ML-DD-r2SCANH with spin-orbit coupling predicts that orthorhombic MgGaO4B in #37 has a DD-r²SCANH direct–fundamental gap difference Eg,dir − Eg of 0.037 eV.
ML-r2SCAN+U and PBEsol+U predicts that monoclinic In3Tl4K2Sb3Se12 in #4 has an index of refraction (n) of 3.08.
ML-r2SCAN shifted to the HSE06 gap gives BaAl2C2O8 in P-3m1 a birefringence Δn at 589 nm of 0.064.
ML-r2SCAN meta-GGA gives Sc5Y11O24 in P6222 an index of refraction (n) of 1.97.
ML-r2SCAN shifted to the HSE06 gap predicts that Cs3Pb2F7 in I4/mmm has an ideal PCE at 0.5 μm absorber thickness (direct transitions only) of 0.2 %.
ML-r2SCAN meta-GGA predicts that SrZr2Pt3 in P4/mmm has a transverse wave speed cT of 1.88 km s⁻¹.
ML-r2SCAN+U predicts that triclinic CuRh3P4O16 in #1 has an electron effective mass for density of states calculations of 10.3 m_e.
ML-r2SCAN meta-GGA predicts that Sc3Pd4Al in I4/mmm has a highest plasma frequency ωp in any direction of 5.32 eV.
ML-r2SCAN+rVV10 gives monoclinic CdSbSe2 in #6 an Im ε_inter at ħω = 3 eV of 12.2.
ML-r2SCAN meta-GGA gives orthorhombic Ag3Al3Mg2Ba2O10 in #69 an elastic constant C44 of 37.8 GPa.
ML-r2SCAN meta-GGA gives orthorhombic Ga4AgIrY2 in #38 a volume-normalized absorption cross section of a small nanosphere in water (400–700 nm) of 15.3 μm²/μm³.
ML-r2SCAN+rVV10 gives monoclinic Sn5Ag10Cu5Te12Se8 in #6 an elastic constant C44 of 12.6 GPa.